# Values estimated by a neural network (not calculations)

[ML-r²SCAN on a learned potential's paths] Li2CaTiO4 (P3121), Ti migration by the vacancy mechanism, charge: 2, path: the easiest: migration energy = 1.71 eV
[ML-r²SCAN+rVV10] Ge2InLiS10Y8 (P-1), calculated at 300 K: κL (isotopically pure) = 2.28 W/m·K
[ML-r²SCAN+rVV10 with HSE06 band edges] CsCl-type TiTc(100)/t-ZrO2(001) interface (remark: this method failed a lab check): Ec − EF at the interface = 1.17 eV
[ML-r2SCAN] Al2Au5CaGe2Mg4 (P-62m): predicted bandgap energy = 0.00 eV
[ML-r2SCAN] Ge2SnY5 (I4/mcm): incompressibility = 66 GPa
[ML-r²SCAN+rVV10] orthorhombic Ge2ON2(010) with a loellingite FeAs2(010) overlayer, fit 2 (remark: this method failed a lab check): work per unit area to separate the interface into two free surfaces = 1.48 J/m^2
[ML-r²SCAN+U+rVV10 and HSE06] CoSeO3·H2O (P21/c): total (electronic + ionic) dielectric constant = 6.40
[ML-r²SCAN on a learned potential's paths] LuO3Sm (Pnma), V_O migration, ion charge: -2, path: the easiest: migration energy = 0.45 eV
[ML-r2SCAN] Ag2BaZn3 (P6/mmm): plasma energy ħω_p = 5.58 eV
[ML-r2SCAN] HgMg2O12S3 (P63/m): me* = 0.82 m0
[ML-DD-RSH-CAM] Cs2HgS8Sn3 (P212121), S on the Sn site (SSn) (remark: further charges may be stable): (+1/0) level relative to the valence band maximum = 1.45 eV
[ML-r2SCAN] AlCo4Pd4(110) surface (Immm): hydrogen adsorption energy calculated with the r²SCAN functional = -0.51 eV
[ML-r2SCAN] Ni3Te4 (Fd-3m) (remark: without LO-TO splitting): maximum zone-center phonon frequency (no LO-TO splitting) = 227 cm^-1
[ML-r²SCAN+rVV10] Br23Co4Mg2Ta3Te (C2/m): hole effective mass = 6.4 m0
[ML-r²SCAN+rVV10] amorphous Ag9Pb28S47Te16 (remark: a learned potential made the glass): modulus of elasticity in tension = 24.1 GPa
[ML-r²SCAN+rVV10 with HSE06 band edges] orthorhombic Pd7Se4(110)/orthorhombic LaGaO3(110) interface (remark: this method failed a lab check): Ec − EF at the interface = 2.71 eV
[ML-HSE06] S3SeSi2 (Cm), Al dopant on a Si site (AlSi) (remark: further charges may be stable): acceptor ionization energy (0/−1) = 0.79 eV
[ML-r2SCAN] potassium hydroxide (Pnma) (remark: without LO-TO splitting): maximum zone-center phonon frequency (no LO-TO splitting) = 3711 cm^-1
[ML-r2SCAN] LaMgO6SbSr (P21): G = 81 GPa
[ML-r2SCAN] AgMnTi6 (I4/mmm): G = 49 GPa
[ML-r2SCAN] NbIr/Si(111) metal-semiconductor junction, with segregated Sr: interface energy = 0.00 J/m^2
[ML-r2SCAN] AsP3Sn2Zn2 (C2): total (electronic + ionic) dielectric constant = 13.4
[ML-HSE06 with spin–orbit coupling] Ge/GaAs0.4375Sb0.5625 on AlAs(001) (remark: this method failed a lab check): hole barrier from the first layer into the second layer = -0.08 eV
[ML-r2SCAN] NiSc gate electrode on Al2O3 (remark: a learned potential made the glass; this method failed a lab check): effective workfunction Φ_eff = 3.48 eV